Calculated results with some random noise added

zinc-blende GaAs, vacant As site beside In on the Ga site
functional: approximate HSE06
+1/-1 level below the conduction band minimum: 0.73 eV

HfZrO4 (Pc), complex of La on the Zr site and a H_i interstitial, an ordered alloy
functional: approximate HSE06
remark: the host may rearrange around La_Zr–H_i(+2)
+2/+1 transition level relative to the CBM (downward): 4.87 eV

rock-salt MgO, interstitial H atom as a nearest neighbour of Ti occupying one Mg site
functional: approximate HSE06
transition level below conduction band (+1/0): 2.23 eV

α-Al2O3, single C atom replacing O as a nearest neighbour of the Ca_Al substitutional defect
functional: approximate HSE06
-1/-2 thermodynamic level below the CBM: 3.18 eV

zinc-blende SiGe (F-43m), As at a Si site next to a vacant Si site, an ordered alloy
functional: approximate HSE06
remark: As_Si–v_Si(0) can rearrange into a lower defect; As_Si–v_Si(-1) can rearrange into a lower defect
0/-1 level below the conduction band minimum: 0.48 eV

c-Si, Te on Si's site
functional: approximate HSE06
CBM-referenced depth of ε(+1/0): -0.15 eV

wurtzite GaN (P63mc), nearest-neighbour pair of one In atom in place of a host Ga atom and substitutional P on the N site
functional: approximate HSE06
+2/+1 level below the conduction band minimum: 3.13 eV